A fitted model's guesses (not calculations):

C₃₀H₃₈In₆O₂ (P-1, triclinic) was studied in ML-r2SCAN+rVV10 shifted to the HSE06 gap, where its direct absorption at 589 nm equals 0 per μm. CdPtF₆ (R-3, rhombohedral) was studied in ML-r2SCAN+U shifted to the HSE06 gap, where its direct absorption at 589 nm equals 0 per μm. LiNaHgF₄ (P2₁/m, monoclinic) was studied in ML-r2SCAN+rVV10 shifted to the HSE06 gap, where its direct absorption at 589 nm equals 0 per μm. Si2Ni2N2O11 (Fddd) was studied in ML-r2SCAN shifted to the HSE06 gap, where its direct absorption at 589 nm equals 0 per μm. Within ML-r2SCAN+rVV10 shifted to the HSE06 gap, CsAsF₄ (P2₁/c, monoclinic) is found to have a direct absorption at 589 nm of 0 per μm. Within ML-r2SCAN+U shifted to the HSE06 gap, Be₃K₄Si₃O₁₂S (P-43n, cubic) is found to have a direct absorption at 589 nm of 0 per μm. Ba₁₆CaMg₃H₄₀ (Cmc2₁, orthorhombic) was studied in ML-r2SCAN shifted to the HSE06 gap, where its direct absorption at 589 nm equals 0 per μm. Within ML-r2SCAN+rVV10 shifted to the HSE06 gap, FrK₂Sb₂Br₉ (P-3m1, trigonal) is found to have a direct absorption at 589 nm of 0 per μm. RbAgBi10Te8Se8 (Cm) was studied in ML-r2SCAN shifted to the HSE06 gap + spin-orbit coupling, where its direct absorption at 589 nm equals 60 per μm. Within ML-r2SCAN+rVV10 shifted to the HSE06 gap, Y₂AsPO₈ (P4₂/mbc, tetragonal) is found to have a direct absorption at 589 nm of 0 per μm. C₂₄H₃₀CdN₄O₁₀S₂ (C2, monoclinic) was studied in ML-r2SCAN+rVV10 shifted to the HSE06 gap, where its direct absorption at 589 nm equals 0 per μm. C6H3Na2N3O7 (P21) was studied in ML-r2SCAN+rVV10 shifted to the HSE06 gap, where its direct absorption at 589 nm equals 0 per μm. RbSc(SeO₄)₂ (C2/m, monoclinic) was studied in ML-r2SCAN shifted to the HSE06 gap, where its direct absorption at 589 nm equals 0 per μm. Zr₄H₉N₄Sb (P-1, triclinic) was studied in ML-r2SCAN+rVV10 shifted to the HSE06 gap, where its direct absorption at 589 nm equals 4 per μm. C₁₆H₁₂BrAsO₂ (P-1, triclinic) was studied in ML-r2SCAN+rVV10 shifted to the HSE06 gap, where its direct absorption at 589 nm equals 0 per μm. CdGeBr₆ (R-3m, rhombohedral) was studied in ML-r2SCAN+U+rVV10 shifted to the HSE06 gap, where its direct absorption at 589 nm equals 0 per μm.